NaSr3SbS6 [R-3c], (10-11) surface, from the bulk band edges | ML-r²SCAN | E_vac − E_VBM 5.29 eV
rhombohedral Rb2(SeH)I [R3m, No. 160] | ML-r2SCAN+rVV10 and PBEsol+U | static dielectric constant ε_0 5.34
a-GaGeTe (atomic ratio Ga:Ge:Te = 4:47:49) | an ML model of a learned potential | ρ 5.36 g/cm^3
rhombohedral MgCu2Ag [R-3, No. 148] | ML-r²SCAN | Drude plasma energy ħΩ_p 8.13 eV
cubic silver chloride(110) surface [Fm-3m, No. 225], from the bulk band edges | ML-r²SCAN | E_vac − E_VBM 6.26 eV
triclinic Ba(Si6H4O2N)(NO3) [P-1, No. 2], (010) slab | ML-r2SCAN+rVV10 | E_vac − E_VBM 5.33 eV
orthorhombic Ni3(ScO3)2 [Pnnm, No. 58], Ni vacancy hopping, ion charge: 2, path: the easiest | ML-r2SCAN+U on a learned potential's paths | diffusion barrier 1.45 eV
a-Al–Si–Y–Ti–O (13.7 at.% Al, 12.2 at.% Si, 8.9 at.% Y, 2.2 at.% Ti and 62.9 at.% O) | ML-HSE06 (remark: a learned potential made the glass) | estimated bandgap energy with band tails included 4.86 eV